Surrogate-model predictions (not calculations)

Ag (100) (Fm-3m) grown on Rh2P (100) (Fm-3m) by ML-r2SCAN+rVV10 -> minimum interfacial distance 2.7 Å